Approximate values: calculated results with some random noise added.

Approximate r2SCAN+rVV10 with HSE06 band edges puts the electron barrier from the lower sheet into the upper for the MoTeSe/MoSSe vdW heterojunction at about -0.92 eV.
For Zn migration by the vacancy mechanism in GaP (F-43m, zinc-blende, on Ga's site, paired with a vacancy of Ga, charge -4) (remark: The guest and the vacancy have formal charges of one sign, so they may repel, and be kept together only by the definition), approximate r²SCAN gives the top of the highest hop in which the guest moves as 1.4 eV.
We consider interstitial oxygen at the interface of GaAs grown on (110)-oriented germanium (1.46×10¹⁴ per cm²), for which the approximate r²SCAN segregation energy (from the interior of Ge) is about -0.28 eV.
In this work, the valence offset (film less substrate) for ZnSe(110)/AlP(110) at the approximate r2SCAN+rVV10 with HSE06 band edges level is about 0.0 eV.
For Co migration by the vacancy mechanism in Nb (Im-3m, bcc, on Nb's site, paired with a vacancy of Nb), the activation energy of diffusion at the approximate r²SCAN level of theory is about 3.7 eV.
In this work, the electron barrier from the lower sheet into the upper for the InOBr/SnSe₂ vdW heterojunction at the approximate r2SCAN+rVV10 with HSE06 band edges level is 0.86 eV.
Modelling Sc in place of Ga or In at the interface of In0.5Ga0.5P on GaAs(001) (0.78×10¹⁴ per cm²) with approximate r²SCAN, one finds that the segregation energy (from the interior of In0.5Ga0.5P) is about 0.11 eV.
When sulfur interstitial migration in monoclinic zirconium(IV) oxide (2- charge state) (remark: r2SCAN's barrier changed by +0.90 eV from the smaller supercell to the larger, so it may not be converged in the cell's size; The r2SCAN search in 240 sites also met a path whose top is at only about 1.1 eV) is treated with approximate HSE, the migration barrier (within the (1 0 0) plane) is 1.99 eV.
In this work, the electron barrier from the lower sheet into the upper for the CaI₂/MoS₂ vdW heterojunction at the approximate r2SCAN+rVV10 with HSE06 band edges level is 1.3 eV.
When Ge_Zr-Nb_Zr in monoclinic zirconium(IV) oxide is treated with approximate r²SCAN, the metastable transition level above valence band (0/-1) is about 3.12 eV.
At the approximate HSE level, the metastable transition level above valence band (-2/-3) for a Ga_Hf center in ordered Hf₀.₅Zr₀.₅O₂ (No. 7, an ordered alloy) (remark: some electrons of Ga_Hf(-3) may be the host's own; the host may rearrange around Ga_Hf(-3)) is about 5.0 eV.
Estimated hole barrier for CoSi/Si(110), with interfacial Hf (remark: this method failed its lab check) (approximate r2SCAN with HSE06 band edges): about 0.3 eV.
Based on approximate r²SCAN, the partition energy (inside Si0.5Ge0.5 less inside Si) for the Si₀.₅Ge₀.₅/Si(110) heterostructure with an interfacial Ge or Si atom replaced by Zn (1.19×10¹⁴ per cm²) (remark: the alloy is an ordered stand-in) is estimated at about -0.40 eV.
